# Output of a DFT surrogate for possibly hypothetical materials

## BaIn5 in P1
ML-r2SCAN meta-GGA results
shear modulus: 12.8 GPa

## Tm3Te2Ni in Cmmm
ML-r2SCAN meta-GGA results
shear modulus: 33.9 GPa